Machine-learning estimates, not calculations

surrogate HSE06 predicts that O substituting for N directly beside P at a site normally held by Ga in wurtzite GaN (remark: shallow levels aren't counted) has a ε(+3/+1) measured down from the conduction band edge of 1.39 eV.
ML-predicted HSE06 gives manganese replacing a hafnium atom paired with interstitial nitrogen in m-HfO2 a binding energy associated with Mn_Hf(+1) + N_i(+3) → Mn_Hf–N_i(+4) of 0.08 eV.